Surrogate-model predictions

When a film of Y4C5(010) on TlInS2(0001) is calculated with ML-estimated r2SCAN+rVV10 (remark: this method failed a lab check: work of separation), the work of separation is 1.5 J/m². When a film of LaPt2(111) on GeSb2Te4(0001) is calculated with ML-estimated r2SCAN+rVV10 (remark: this method failed a lab check: work of separation), the work of separation is 1.5 J/m². When a film of MgB9N(0001) on BaBr2(001) is calculated with ML-estimated r2SCAN+rVV10, the work of separation is 0.5 J/m². We ran ML-estimated r2SCAN+rVV10 on a film of Sn(110) on HfMo2(110) and found that its work of separation is 3.3 J/m². We ran ML-estimated r2SCAN+rVV10 on a film of BaSiO3(001) on Cu2CdGeTe4(110) and found that its work of separation is 0.4 J/m². When a film of Ti3Al(0001) on Fe(100) is calculated with ML-estimated r2SCAN+rVV10, the work of separation is 4.7 J/m². We ran ML-estimated r2SCAN+rVV10 on a film of HfH2(101) on Au(111) and found that its work of separation is 2.3 J/m². When P63/mmc CuS(0001) on Pm-3m YB6(111) is calculated with ML-estimated r2SCAN+rVV10, the work of separation is 1.3 J/m². We ran ML-estimated r2SCAN+rVV10 on Pm-3n Mo3Ge(100) on I-42m Zr3GeO8(001) (remark: this method failed a lab check: work of separation) and found that its work of separation is 2.4 J/m². When a Pb(111) coating on Ti-terminated Ti5Si3(0001) is calculated with ML-estimated r2SCAN+rVV10 (remark: this method has passed no lab check, and failed one on pairs that react), the work of separation is 1.9 J/m². We ran ML-estimated r2SCAN+rVV10 on P-3m1 MgAl2C2(10-11) on C2/m As2Te3(201) and found that its work of separation is 0.6 J/m². We ran ML-estimated r2SCAN+rVV10 on a film of TiTe2(0001) on HfSiO4(101) (remark: this method failed a lab check: work of separation) and found that its work of separation is 0.5 J/m². We ran ML-estimated r2SCAN+rVV10 on a film of TeO2(101) on YOF(0001) and found that its work of separation is 0.4 J/m². When a film of LaOF(001) on BaSiF6(11-20) is calculated with ML-estimated r2SCAN+rVV10, the work of separation is 1 J/m². We ran ML-estimated r2SCAN+rVV10 on a film of NbSb2(20-1) on Nb3Al2C(100) and found that its work of separation is 2.2 J/m². We ran ML-estimated r2SCAN+rVV10 on a film of TiTc(110) on Ca2Al2O5(010) (remark: this method failed a lab check: work of separation) and found that its work of separation is 2 J/m².